Machine-learning estimates, not calculations

{"compound": "low quartz (SiO2)", "system": "Ge–Nb complex (Ge_Si–Nb_Si)", "method": "estimated hybrid DFT (HSE06)", "complex binding energy ((Ge_Si–Nb_Si)^-2 from Ge_Si^-1 + Nb_Si^-1, positive if bound) [eV]": 0.03}
{"compound": "ZnO", "system": "P–vacancy complex (P_Zn–v_O)", "method": "ML-predicted hybrid DFT (HSE06)", "remark": "shallow levels aren't counted", "charge-state transition level (+5/+3) referenced to the VBM [eV]": 0.61}
{"compound": "GaN", "system": "migration of the Cd interstitial, q=+2", "method": "ML-estimated hybrid DFT (HSE06)", "migration barrier [eV]": 1.02}
{"compound": "orthorhombic Si2N2O", "system": "migration of the Cd interstitial, q=+2", "method": "ML-estimated DFT (r2SCAN)", "migration barrier [eV]": 0.73}
{"compound": "AlN", "system": "P–vacancy complex (P_Al–v_N)", "method": "ML-predicted hybrid DFT (HSE06)", "complex binding energy (Fermi energy at the valence band edge, positive if bound) [eV]": -2.48}
{"compound": "Si", "space_group": "Fd-3m", "system": "N migration by the vacancy mechanism, diamond-cubic, on Si's site, paired with a vacancy of Si, charge -2", "method": "ML-estimated DFT (r2SCAN)", "migration barrier [eV]": 2.29}
{"compound": "monoclinic HfO2", "space_group": "P21/c", "system": "Re on Hf's site next to S on O's site", "method": "surrogate hybrid DFT (HSE06)", "complex binding energy ((Re_Hf–S_O)^+8 from Re_Hf^+3 + S_O^+5, positive if bound) [eV]": -2.36}
{"compound": "α-Al2O3", "system": "Zn–O complex (Zn_Al–O_i)", "method": "surrogate hybrid DFT (HSE06)", "complex binding energy ((Zn_Al–O_i)^-3 from Zn_Al^-1 + O_i^-2, positive if bound) [eV]": -0.52}
{"compound": "monoclinic Ga2O3", "system": "Hf–Hf complex (Hf_Ga–Hf_Ga)", "method": "ML-hybrid DFT (HSE06)", "complex binding energy (Fermi level at the host's own trapped hole's level, positive if bound) [eV]": -0.32}
{"compound": "m-ZrO2", "system": "Hf–Lu complex (Hf_Zr–Lu_Zr)", "method": "ML-hybrid DFT (HSE06)", "complex binding energy ((Hf_Zr–Lu_Zr)^+1 from Hf_Zr^0 + Lu_Zr^+1, positive if bound) [eV]": 0}
{"compound": "TiO2", "space_group": "P42/mnm", "system": "Sb migration by the interstitial mechanism, rutile, charge +3", "method": "surrogate hybrid DFT (HSE06)", "migration barrier [eV]": 1.51}
{"compound": "zircon-type ZrSiO4", "system": "Mg–N complex (Mg_Zr–N_i)", "method": "estimated hybrid DFT (HSE06)", "complex binding energy (neutral defects, positive if bound) [eV]": 5.13}